Learned estimates of DFT results for known or invented materials (not calculations)

We ran ML-r2SCAN meta-GGA on the (010) surface plane of monoclinic InCu₃SiSe₅ in Cc, monoclinic and found that its ionization potential (IP) is 5.09 eV.
We ran ML-r2SCAN meta-GGA on BaRh3Mg8 in R3m and found that its modulus of rigidity (G) is 25.6 GPa.